{"formula": "K2LiVF6", "sg": "Fm-3m", "case": "at 300 K", "xc": "ML-r2SCAN+U", "lattice thermal conductivity κ_pure of isotopically pure material [W/(m·K)]": 2.13}
{"formula": "NaCuTe", "sg": "I41md", "case": "neutral Na vacancy, Na-rich", "xc": "ML-r2SCAN+rVV10", "formation energy E_f [eV]": 1.19}
{"formula": "(0001)-oriented ZrBeAs2 surface", "sg": "P-3m1, No. 164", "xc": "ML-DFT (r2SCAN)", "workfunction [eV]": 4.81}
{"formula": "KNdS2(0001)/InP(100) interface, lattice match 2", "xc": "ML-r2SCAN+rVV10 with HSE06 band edges", "remark": "4f levels left out", "valence band discontinuity ΔE_v (positive if higher in the film) [eV]": -0.85}
{"formula": "TiIr in contact with AlGaSb2(001)", "xc": "ML-DFT (r2SCAN)", "γ_int [J m⁻²]": 0.69}
{"formula": "ScV2Ga4", "sg": "I4/mmm", "case": "V and Sc on each other's sites, charge: 0", "xc": "ML-DFT (r2SCAN)", "defect formation energy E_form of a closely spaced antisite pair [eV]": 1.66}
{"formula": "Ge/AlAsP (43.75% P) heterostructure, strained to AlP (110)", "xc": "ML-HSE06 + SOC", "remark": "this method failed a lab check", "conduction band discontinuity ΔE_c (positive if higher in the second layer) [eV]": -0.20}
{"formula": "non-crystalline Sb0.14Se0.86", "xc": "an ML model of a learned potential", "mass density (ρ) [g/cm³]": 4.53}
{"formula": "GaNi3Zr2", "sg": "P63/mmc, No. 194", "case": "zirconium–nickel anti-site defect pair, charge: 0", "xc": "ML-DFT (r2SCAN)", "defect formation energy E_form of a closely spaced antisite pair [eV]": 1.72}
{"formula": "Fe4Ga4SrCl", "sg": "P-6, No. 174", "xc": "ML-r2SCAN+rVV10", "formation energy per atom [eV per atom]": -0.32}
{"formula": "Sr3Cu2In3", "sg": "C2/m", "xc": "ML-DFT (r2SCAN)", "formation energy per atom [eV per atom]": -0.34}
{"formula": "Co", "sg": "P63/mmc, No. 194", "case": "dilute-limit Ga incorporation", "xc": "ML-DFT (r2SCAN)", "enthalpy of dissolution of the solute from its elemental form [eV]": -0.43}
{"formula": "Zr6GeTa2O18", "sg": "P21, No. 4", "xc": "ML-hybrid DFT (HSE06)", "predicted energy gap [eV]": 3.75}
{"formula": "Np5S7", "sg": "C2/m, No. 12", "xc": "ML-r2SCAN+rVV10", "plasma energy [eV]": 0.99}
{"formula": "Ti", "sg": "P63/mmc", "case": "dilute Sn solute", "xc": "ML-DFT (r2SCAN)", "enthalpy of dissolution of the solute from its elemental form [eV]": -1.10}
{"formula": "In6La2K3ClO13", "sg": "P21/c, No. 14", "xc": "ML-DFT (r2SCAN)", "static ε_r": 15.2}
{"formula": "LiSbO2", "sg": "Cc, No. 9", "xc": "ML-DFT (r2SCAN)", "r2SCAN electronic dielectric constant": 4.07}
{"formula": "Gd3AlGe", "sg": "Pm-3m", "xc": "ML-hybrid DFT (HSE06)", "predicted energy gap [eV]": 0.00}
{"formula": "a-Ni0.65Al0.27W0.08", "xc": "ML-DFT (r2SCAN)", "remark": "a learned potential made the glass", "ΔE_form [eV per atom]": -0.24}
{"formula": "Ru in contact with GaAs(001)", "xc": "ML-DFT (r2SCAN)", "γ_int [J m⁻²]": 1.44}
{"formula": "1L-MoS2 with an a-SnSe2 overlayer", "xc": "ML-r2SCAN with hybrid band edges", "remark": "a learned potential made the glass; this method failed a lab check", "conduction band offset (insulator relative to the semiconductor) [eV]": 0.38}
{"formula": "ScSn2 on ZnO(0001)", "xc": "ML-r2SCAN with HSE06 band edges", "remark": "this method failed a lab check", "electron injection barrier [eV]": -0.60}
{"formula": "amorphous N70Si30 oxide", "xc": "ML-DFT (r2SCAN)", "remark": "a learned potential made the glass", "zero-frequency dielectric constant": 6.00}
{"formula": "TaRbSe", "sg": "Pnma, No. 62", "xc": "ML-r2SCAN+rVV10", "formation energy per atom [eV per atom]": -0.74}